Zn10Cd5As3P2I15 (I-4) | ML-r2SCAN+rVV10 | effective mass (holes): 1.0 m_e
BaNd2S4 (Pnma, orthorhombic) | ML-r2SCAN meta-GGA | effective mass (holes): 1.2 m_e